This document contains no calculations or measurements, only machine-learned estimates of what each named method would give. Some random noise has been added.

With exchange and correlation described by ML-HSE06, the pairwise binding energy for a complex of the Sb-on-Mo substitution and Nb on the Mo sublattice at nearest-neighbour separation in monolayer MoSe2 (remark: all defects neutral) is 0.6 eV.
The value we adopt for the ML-HSE06 binding energy (separated minus paired, all defects neutral) of the V_Si defect adjacent to one Li atom in an interstitial position in SiGe is 1.9 eV.
For a single Cr interstitial placed at the GdSi-on-Ge(001) interface (remark: an idealized interface), the bulk-to-interface segregation energy expected from ML-r2SCAN is -3.3 eV.
Property: interstitial trapping energy; system: interstitial Na bound to a vacant site bordered by three Se in substitutional positions in Ge (remark: all defects neutral); ML-HSE06 value: about 2.0 eV.
The ML-HSE06 number for the pair binding energy of a defect pair in tetragonal SrTiO3 with Mn at a site normally held by Ti next to an interstitial Ru atom (remark: all defects neutral) is 2.5 eV.
Property: interface segregation energy (referenced to the dopant inside the semiconductor, negative if the best interface site attracts it); system: the amorphous Ti0.6Zn0.4O1.6/SiGe(001) interface with substitutional Zn (remark: an idealized interface; a learned potential made the glass); ML-r2SCAN value: 0.12 eV.
Our ML-r2SCAN estimate of the interfacial segregation energy for Te occupying one Si site at the buried interface of EuSi2-covered SiGe(001) (remark: an idealized interface) is -1.81 eV.
Entry for the PtGe/Si(001) interface with one Fe atom in an interstitial position (remark: an idealized interface): ML-r2SCAN dopant segregation energy = -1.7 eV.
For the best-site segregation energy for the Na_i defect placed at the amorphous Ta0.9Nb0.1O2.5-on-Si(001) interface (remark: an idealized interface; a learned potential made the glass), the ML-r2SCAN value is about -3.1 eV.
In the ML-HSE06 description of one Fe atom in an interstitial position immediately neighbouring the F_i defect in BAs (F-43m) (remark: all defects neutral), the defect-pair binding energy is 0.74 eV.
